{"formula": "Cs3CuS2", "sg": "No. 167", "xc": "ML-r2SCAN and r2SCAN+rVV10", "static permittivity": 7}
{"formula": "Si0.40625Ge0.5Sn0.09375–SiGe (Ge content 15.625%) heterointerface, strained to Si0.25Ge0.75 (001)", "xc": "ML-HSE06 + SOC", "remark": "this method failed a lab check", "hole barrier from the first layer into the second [eV]": 0.4}
{"formula": "Pb2ZnMoO6", "sg": "No. 44", "xc": "ML-r2SCAN+U", "hole mass [m_e]": 1.5}
{"formula": "Sr2(C2O4)2·7H2O", "sg": "C2/c", "xc": "ML-r2SCAN+rVV10", "mean electron mass [electron masses]": 10}
{"formula": "Fe5Cu2(10-10)", "sg": "No. 166", "xc": "ML-DFT (r2SCAN)", "work function [eV]": 4.3}
{"formula": "ScCr3As3", "sg": "No. 160", "xc": "ML-r2SCAN+rVV10", "shear modulus [GPa]": 47}
{"formula": "amorphous Ge30Sb12S58", "xc": "ML-r2SCAN+D3", "remark": "a learned potential made the glass", "estimated gap without tail states [eV]": 1.9}
{"formula": "Ba3LiMgAl3Co", "sg": "Pmc21", "xc": "ML-DFT (r2SCAN)", "bulk modulus [GPa]": 25}